Within ML-r2SCAN+rVV10, CrSeS₄ [P2/m, No. 10] is found to have a zero point energy of 43.8 meV/atom.
Within ML-r2SCAN+U, Zn₃CuF₈ [Cm, No. 8] is found to have a zero point energy of 47.4 meV/atom.
Within ML-r2SCAN+U, Ba₂B₈Mo₃W₃O₂₄ [P4mm, No. 99] is found to have a zero point energy of 98 meV/atom.
Within ML-r2SCAN+rVV10, Ge₂SnS₄ [I4̄, No. 82] is found to have a zero point energy of 34.2 meV/atom.
NaBaMoF₆ [P312, No. 149] was studied in ML-r2SCAN+U+rVV10, where its zero point energy equals 43.1 meV/atom.
Within ML-r2SCAN, Zn₄Pd₁₉Se₂S₂ [P4/mmm, No. 123] is found to have a zero point energy of 26.9 meV/atom.
Ga₂Pb₂O₇ [Fd3̄m, No. 227] was studied in ML-r2SCAN, where its zero point energy equals 60.6 meV/atom.
RbPSe₆ [Pca2₁, No. 29] was studied in ML-r2SCAN, where its zero point energy equals 28.5 meV/atom.
CaMg₂In₂N₄ [Cm, No. 8] was studied in ML-r2SCAN, where its zero point energy equals 62.1 meV/atom.
Sc3Ga5O12 [Ia-3d] was studied in ML-r2SCAN, where its zero point energy equals 70.2 meV/atom.
Within ML-r2SCAN, SrThTeS₆ [P3̄1c, No. 163] is found to have a zero point energy of 33.2 meV/atom.
Rb₂Al₂TeS₃ [C2, No. 5] was studied in ML-r2SCAN+rVV10, where its zero point energy equals 36.3 meV/atom.
Within ML-r2SCAN, KBa₂AlO₄ [P2₁3, No. 198] is found to have a zero point energy of 51.9 meV/atom.
Within ML-r2SCAN, MgSb2O6 [P-31m] is found to have a zero point energy of 75 meV/atom.
Within ML-r2SCAN+U+rVV10, K3CoCl5 [Pnma] is found to have a zero point energy of 25.7 meV/atom.
RaAgTaS4 [Cmcm] was studied in ML-r2SCAN+rVV10, where its zero point energy equals 31.9 meV/atom.
BaTa₁₀O₁₅ [Cmce, No. 64] was studied in ML-r2SCAN+U, where its zero point energy equals 62.1 meV/atom.
Within ML-r2SCAN, Hf₂MoPdSb₂ [I4̄2d, No. 122] is found to have a zero point energy of 27.7 meV/atom.
Within ML-r2SCAN, C₁₆H₁₇NO₂S [P2₁, No. 4] is found to have a zero point energy of 209 meV/atom.
FrTcF₈ [P4/nmm, No. 129] was studied in ML-r2SCAN, where its zero point energy equals 55.0 meV/atom.
HfGe2O4 [P42/mbc] was studied in ML-r2SCAN, where its zero point energy equals 59.2 meV/atom.
Mn₅Bi₆ [P6₃/m, No. 176] was studied in ML-r2SCAN, where its zero point energy equals 18.4 meV/atom.
Within ML-r2SCAN, MgTiNi2Bi2 [I-42d] is found to have a zero point energy of 31.3 meV/atom.
Within ML-r2SCAN, Mg₂SiP₄Pb [Amm2, No. 38] is found to have a zero point energy of 45.9 meV/atom.
Within ML-r2SCAN+U, NiHfF₆ [R3̄, No. 148] is found to have a zero point energy of 51.3 meV/atom.
CaPtAs [F-43m] was studied in ML-r2SCAN, where its zero point energy equals 24.9 meV/atom.
Within ML-r2SCAN+rVV10, SrAs2O6 [C2/c] is found to have a zero point energy of 75 meV/atom.
CsCl₄F [C2/m, No. 12] was studied in ML-r2SCAN+rVV10, where its zero point energy equals 28.9 meV/atom.
Within ML-r2SCAN+rVV10, C₆H₄Cl₂GaN₂S [P2₁/m, No. 11] is found to have a zero point energy of 161 meV/atom.
Ag₂CrF₆ [P1̄, No. 2] was studied in ML-r2SCAN+U, where its zero point energy equals 44.6 meV/atom.
BaSn₂As₂ [P4₂mc, No. 105] was studied in ML-r2SCAN+rVV10, where its zero point energy equals 22.2 meV/atom.
Within ML-r2SCAN+rVV10, Zn₆Ni₉P₁₀ [C2/m, No. 12] is found to have a zero point energy of 41.1 meV/atom.